compound	symmetry	system	theory	remark	result
BeCdSe2	Pna2_1, #33	Be_Cd + Cd_Be antisite pair, charge: 0	ML-r2SCAN+rVV10	-	energy to exchange two nearby atoms 0.72 eV
Pt2B5N4	P-42_1m, #113	-	ML-r2SCAN, quasi-harmonic to first order	-	mean linear thermal expansion at 300 K by r2SCAN 3.7 10⁻⁶/K
C8H12CdN10O2	Cc, #9	-	ML-r2SCAN+rVV10	-	hole mass 14.4 m_e
In5Ge	Cmmm, #65	In vacancy migration, path: the easiest	ML-r2SCAN on a learned potential's paths	-	migration barrier 0.14 eV
GaBP2	I-42d, #122	temperature: 300	ML-r2SCAN	-	mean lattice thermal conductivity with one isotope of each element at 300 K by the Boltzmann equation in r2SCAN 76 W/(m K)
SnGa2CdAs4	I-42m, #121	-	ML-r2SCAN+rVV10	without LO-TO splitting	highest zone-center phonon frequency 251 cm⁻¹
amorphous Si40Y30Pu18Ta12 oxide	-	-	ML-r2SCAN	a learned potential made the glass	estimated gap with tail states 3.34 eV
BiSrKTeO6	Pc, #7	K_Sr + Sr_K antisite pair, charge: 0	ML-r2SCAN+U	-	energy to exchange two nearby atoms 0.35 eV